Machine-learning estimates, not calculations

crystal; system; functional; result
SiC; vacancy-mediated O_C (V_C partner) with charge 0, 3C; ML-HSE06; migration enthalpy 4.06 eV
θ-Al2O3; Mn(i) carrying total charge +4; ML-estimated r2SCAN; migration barrier 1.6 eV